Crystal  Symmetry  System  Theory  Remark  Result
SrZnPF  P4/nmm  -  ML-r²SCAN+rVV10  -  bulk elastic modulus 70 GPa
Mn16 Pb1 S16 Se7  P1  -  ML-HSEsol  -  predicted Eg 0.31 eV
Ni9 Sc1 Zn2  P4/mmm  -  ML-r2SCAN  -  bulk elastic modulus 180 GPa
Ba1 Nd2 S4  I-42d  -  ML-r²SCAN and r²SCAN+rVV10  -  electronic contribution to the dielectric constant 6.61
RuSn/amorphous Al2O3 gate stack  -  -  ML-r2SCAN  a learned potential made the glass; this method failed a lab check  eWF 4.41 eV
Na2FeRhO4  P2/m  -  ML-r²SCAN+U  -  effective hole mass 2.92 m0
amorphous Sn53Al29Mo18 oxide  -  -  ML-r²SCAN with HSE06's shift  a learned potential made the glass; this method failed a lab check  predicted Tauc-plot optical bandgap 3.45 eV
KNbO3  P1, #1  Ti at the K position  ML-HSE06  further charges may be stable  (0/-) acceptor level above the valence band 3.84 eV